Estimated by a model fitted to DFT

Compound	Functional	Remark	Work of separation W_sep [J/m2]
rhombohedral MoB2(10-11)/tetragonal MoSi2(001)	ML-estimated r2SCAN+rVV10	-	3.86
hexagonal Hf5Si3(0001)/α-SrUO4(01-12)	ML-estimated r2SCAN+rVV10	this method failed a lab check: work of separation	2.92
AgMg(110) bonded to Ta2B(101)	ML-estimated r2SCAN+rVV10	this method has passed no lab check, and failed one on pairs that react	2.8
L12 NbRh3(110)/half-Heusler ThNiSn(110)	ML-estimated r2SCAN+rVV10	this method failed a lab check: work of separation	3.81
hexagonal MoN(10-10)/fcc Au(100)	ML-estimated r2SCAN+rVV10	-	2.34
orthorhombic IrGe(011)/C15 HfMo2(100)	ML-estimated r2SCAN+rVV10	-	4.7
rutile IrO2(110)/half-Heusler YNiSb(100)	ML-estimated r2SCAN+rVV10	this method failed a lab check: work of separation	2.98
tetragonal TiAl3(101)/cubic YZn(100)	ML-estimated r2SCAN+rVV10	-	3.19
bcc Cs(110)/orthorhombic YSi(010)	ML-estimated r2SCAN+rVV10	-	0.38
Pnma Pt2Ge3(100) on P21/c SrBiO3(011)	ML-estimated r2SCAN+rVV10	this method failed a lab check: work of separation	1.58
I4/mcm Zr2Ni(211) on P6222 NbGe2(10-10)	ML-estimated r2SCAN+rVV10	-	3.71
hexagonal ZrB2(0001)/cubic Ir(110)	ML-estimated r2SCAN+rVV10	-	6.51
chalcopyrite CuAlTe2(110)/rhombohedral RbNdS2(10-14)	ML-estimated r2SCAN+rVV10	-	0.45
cubic Si(111)/scheelite-type SrZnF4(112)	ML-estimated r2SCAN+rVV10	-	1.57
tetragonal NbP(001)/orthorhombic RuGa2(001)	ML-estimated r2SCAN+rVV10	this method failed a lab check: work of separation	3.93
I4/mcm Ta2B(001) on P63mc MoN(10-10)	ML-estimated r2SCAN+rVV10	-	5.18
MAX-phase V2GaC(10-10)/tetragonal FeNi(101)	ML-estimated r2SCAN+rVV10	-	2.38
trigonal Pr2O3(0001)/orthorhombic Sr2PdO3(001)	ML-estimated r2SCAN+rVV10	-	1.37
P6/mmm YSi2(10-11) on P4/nmm PrOBr(001)	ML-estimated r2SCAN+rVV10	this method failed a lab check: work of separation	0.27
cubic RuAl(100)/trigonal Ge2As2Te5(0001)	ML-estimated r2SCAN+rVV10	this method failed a lab check: work of separation	3.07
cubic RbHgF3(100)/cubic InSb(110)	ML-estimated r2SCAN+rVV10	-	1.38
hexagonal Hf5Si3(0001)/cubic Na2S(111)	ML-estimated r2SCAN+rVV10	this method failed a lab check: work of separation	1.47
tetragonal Ni3P(110)/cubic Ir(111)	ML-estimated r2SCAN+rVV10	-	3.54
Fm-3m K2O(110) on Fd-3m Ge(110)	ML-estimated r2SCAN+rVV10	-	1.29
TaN(10-10) (P-6m2)/cubic MgAg(100)	ML-estimated r2SCAN+rVV10	-	2.16
fluorite-type PrH2(111)/hexagonal WC(10-10)	ML-estimated r2SCAN+rVV10	-	2.97
cubic ScPt3(111)/L21 Co2MnAl(100)	ML-estimated r2SCAN+rVV10	-	4.3
cubic LaB6(111)/hexagonal Zr(0001)	ML-estimated r2SCAN+rVV10	-	3.35
I4/mmm NbPd3(001) on Fm-3m CaF2(110)	ML-estimated r2SCAN+rVV10	this method failed a lab check: work of separation	1.04
P4/nmm TaMoN(001) on Pnnm CuSe2(101)	ML-estimated r2SCAN+rVV10	-	1.47
Rh(111) bonded to MoN(0001)	ML-estimated r2SCAN+rVV10	this method has passed no lab check, and failed one on pairs that react	3.53
I-42d CdSnAs2(100) on F-43m GaSb(100)	ML-estimated r2SCAN+rVV10	-	1.22